Estimated by a model fitted to DFT

α-quartz SiO2, Al_Si-Fe_i pair by ML-predicted HSE06 (remark: shallow levels aren't counted) => 0/-1 level, VBM-referenced 5.56 eV
2H-AlN, Li interstitial beside Ta replacing an Al atom by ML-predicted HSE06 (remark: shallow levels aren't counted) => 0/-1 thermodynamic level (from VBM) 4.79 eV